Within ML-HSEsol, rhombohedral Mg24Zn8Se31S [R3m] is found to have an estimated band gap of 3.1 eV. a hexagonal Ti2AlN(0001)/orthorhombic GeS(100) stack was studied in ML-r2SCAN+rVV10 with HSE06 band edges (remark: this method failed a lab check), where its electron barrier equals 0.5 eV. Sn7O8N4 [P-1] was studied in ML-r2SCAN meta-GGA, where its shear modulus equals 77 GPa. Within ML-r2SCAN+rVV10, a bilayer of SnBi2Se4 (remark: this method failed a lab check) is found to have a work of separation of 0.30 J/m². Within ML-r2SCAN meta-GGA, the (110) surface of CdHg3Ti4O12 [Im-3] is found to have a surface energy of 1.0 J/m2. Ag(111)/single-layer PtSe2 was studied in ML-r2SCAN+rVV10, where its unrelaxed work of separation equals 0.9 J/m². amorphous Cu69Na26Co5 was studied in ML-r2SCAN meta-GGA (remark: a learned potential made the glass), where its density equals 5.8 g/cm³. Within ML-r2SCAN+rVV10, triclinic C22H22O4 [P-1] is found to have an estimated band gap of 2.8 eV. triclinic K2Mg4TiSi2Ag4F30 [P-1] was studied in ML-r2SCAN meta-GGA, where its shear modulus equals 24 GPa. Within ML-r2SCAN meta-GGA, orthorhombic La6Zn5Sn [Immm] is found to have an estimated band gap of 0.0 eV. Within an ML model of a dielectric-dependent hybrid + spin-orbit coupling, LaScO3/KTaO3, coherently strained to (001)-oriented PrScO3 (remark: this method failed a lab check) is found to have a hole barrier from the first layer into the second of 0.0 eV. Within ML-r2SCAN meta-GGA, orthorhombic Pd3InBi2 [Cmcm] is found to have an energy of formation of -0.4 eV/atom. Within ML-r2SCAN with HSE06's shift, amorphous germanium-arsenic-tellurium-selenium (40 at.% Ge, 21 at.% As, 25 at.% Te and 14 at.% Se) (remark: a learned potential made the glass; this method failed a lab check) is found to have an estimated Tauc gap of 0.5 eV. Pd6AuZn2 [P-31c] was studied in ML-r2SCAN meta-GGA, where its plasma frequency equals 4.5 eV. BaZrO3/Sr0.5Pb0.5HfO3 on LaScO3(001) was studied in an ML model of a dielectric-dependent hybrid + spin-orbit coupling (remark: this method failed a lab check), where its hole barrier from the first layer into the second equals -1.2 eV. the tetragonal Pd8Sn(101) surface [I4/mmm] was studied in ML-r2SCAN meta-GGA, where its surface energy equals 1.6 J/m2. Al3Sc(111) on Y-ended YB2(11−21) (aluminium diboride structure) was studied in ML-r2SCAN+rVV10 (remark: this method failed a lab check), where its work of separation equals 2.0 J/m². triclinic ZnTi2GaO6 [P1] was studied in ML-r2SCAN+U (remark: without LO-TO splitting), where its top optical phonon equals 697 cm-1. Within ML-r2SCAN+rVV10, amorphous Ga-W-Si-Zn-O (cation ratio Ga:W:Si:Zn = 28:27:26:19) (remark: a learned potential made the glass) is found to have a Young's modulus of 53 GPa. The (102) surface of BaZnH3Cl [Pnma] was studied in ML-r2SCAN meta-GGA, where its ionization energy equals 5.6 eV. Within ML-r2SCAN+rVV10, P63/mmc C(0001) on Pm-3m Fe4N(100) (remark: this method failed a lab check) is found to have a work of separation of 1.1 J/m². Within ML-r2SCAN meta-GGA, a Hf2Si contact to InAlAs2(001) is found to have an interface energy of 0.5 J/m². the orthorhombic Ga5BiP4(010) surface [Cmce] was studied in ML-r2SCAN+rVV10, where its surface energy equals 0.7 J/m2. Within ML-r2SCAN meta-GGA, the rhombohedral Ca2B2Al15(10-11) surface [R-3m] is found to have a work function of 3.9 eV.